Crystal & Symmetry & System & Theory & Remark & Result \\
\hline
bilayer CuAlP2Te6 & - & - & ML-r2SCAN+rVV10 & this method failed a lab check & separation work 0.289 J m-2 \\
LiPdAl2 & Fm-3m & (331) slab & ML-DFT (r2SCAN) & - & specific surface energy 1.26 J m-2 \\
TaP2 & Pnma & Ta–P antisite pair, charge: 0 & ML-DFT (r2SCAN) & - & total energy change on exchanging the positions of two nearby atoms 4.33 eV \\
Tl3Sr2NpS6 & Imm2 & interstitial neptunium diffusion, ion charge: 2, path: the easiest & ML-r2SCAN on a learned potential's paths & - & migration barrier 1.16 eV \\
SrScAlTiO6 & P2_1/c & - & ML-DFT (r2SCAN) & - & electron effective mass m* 5.7 m0 \\
R-3c GaF3(01-12) on P-3m1 CaCd2P2(0001) & - & - & ML-r2SCAN+rVV10 with HSE06 band edges & - & VBO (GaF3 − CaCd2P2) -6.78 eV \\
Ba7Au12B12 & R-3m & B–Au antisite pair, charge: 0 & ML-DFT (r2SCAN) & - & total energy change on exchanging the positions of two nearby atoms 2.36 eV \\
Ir2P(110)/K2HgO2(001) & - & - & ML-r2SCAN+rVV10 with HSE06 band edges & this method failed a lab check & Schottky barrier height for electrons 2.57 eV \\
Mn2Rh3AgIn2 & Pmmn & - & ML-DFT (r2SCAN) & - & ω_p 4.07 eV \\
amorphous Nb0.4Si0.36W0.19Pb0.05O2.34 & - & - & ML-DFT (r2SCAN) & a learned potential made the glass & low-frequency dielectric constant 10.2 \\
Dy3Sb3Ga8 & Immm & (112) slab & ML-DFT (r2SCAN) & - & specific surface energy 0.65 J m-2 \\
Ba3Y4O9 & R32 & (11-20) slab, from the bulk band edges & ML-DFT (r2SCAN) & - & ionization potential (IP) 3.71 eV \\
amorphous In0.69Si0.31O1.66 & - & - & ML-r2SCAN with HSE06's shift & a learned potential made the glass; this method failed a lab check & estimated E_Tauc 2.92 eV \\
NiAl(110)/ML antimonene contact & - & - & ML-r2SCAN+rVV10 & - & unrelaxed separation energy per unit area 1.08 J m-2 \\
BaZnSF & P4/nmm & - & ML-DFT (r2SCAN) & - & effective mass of a hole (m*_h) 1.03 m0 \\
Mg3InN3 & P2_1/c & - & ML-hybrid DFT (HSE06) & - & estimated band-gap energy 1.99 eV \\